ML-r²SCAN+rVV10 with HSE06 band edges predicts that LaSb5O12 (10-11) with a HfSe2 (0001) overlayer has a valence offset (film less substrate) of 1.13 eV.
ML-r²SCAN+rVV10 with HSE06 band edges gives P63mc InN(11-20) on I4/mmm PbF4(001) a valence offset (film less substrate) of 2.95 eV.
ML-r²SCAN+rVV10 with HSE06 band edges predicts that Sr4As2O (001) with a NaRhO2 (10-14) overlayer has a valence offset (film less substrate) of -0.85 eV.
ML-r²SCAN+rVV10 with HSE06 band edges gives F-43m HfPdSn(100) on P4/nmm SnO(001) a valence offset (film less substrate) of 0.04 eV.
ML-r²SCAN+rVV10 with HSE06 band edges gives P2/c GdTaO4(001) on P42/mnm SnO2(110), fit 2 (remark: 4f levels left out) a valence offset (film less substrate) of -0.12 eV.
ML-r²SCAN+rVV10 with HSE06 band edges gives CrSBr (001) with an OsAs2 (010) overlayer a valence offset (film less substrate) of 0.68 eV.
ML-r²SCAN+rVV10 with HSE06 band edges gives P-3m1 CaI2(0001) on P2/c ScTaO4(010) a valence offset (film less substrate) of 1.10 eV.
ML-r²SCAN+rVV10 with HSE06 band edges predicts that Ca3PN (110) with a CdCN2 (01-12) overlayer has a valence offset (film less substrate) of -2.22 eV.
ML-r²SCAN+rVV10 with HSE06 band edges gives CuGaS2 (110) with a cubic ZnS (110) overlayer a valence offset (film less substrate) of -0.91 eV.
ML-r²SCAN+rVV10 with HSE06 band edges gives CuScO2 (11-22) with a NaH (100) overlayer a valence offset (film less substrate) of -0.95 eV.
ML-r²SCAN+rVV10 with HSE06 band edges predicts that P63mc CdS(11-20) on Fd-3m C(110) has a valence offset (film less substrate) of -0.37 eV.
ML-r²SCAN+rVV10 with HSE06 band edges predicts that InGaP2 (100) [zincblende (110)] with a NaCl (100) overlayer has a valence offset (film less substrate) of -3.13 eV.
ML-r²SCAN+rVV10 with HSE06 band edges gives BiO2 (100) with a CaS (100) overlayer a valence offset (film less substrate) of 1.33 eV.
ML-r²SCAN+rVV10 with HSE06 band edges predicts that CuGaS2 (101) with a BaCu2S2 (100) overlayer has a valence offset (film less substrate) of 0.29 eV.
ML-r²SCAN+rVV10 with HSE06 band edges gives rhombohedral Al2O3 (01-12) with a LaOCl (001) overlayer a valence offset (film less substrate) of -0.33 eV.
ML-r²SCAN+rVV10 with HSE06 band edges predicts that PbS (100) with a SnTe (100) overlayer has a valence offset (film less substrate) of 0.74 eV.